Estimates for ideal, clean interfaces

We ran surrogate r2SCAN+rVV10 on the PdCu₃(111) (Pm-3m)/ZrMo₂(111) (Fd-3m) interface and found that its work of separation is 4.2 J/m².

When the W(110) (Pm-3n)/LaSe(100) (Fm-3m) interface is calculated with surrogate r2SCAN+rVV10, the work of separation is 2.17 J/m².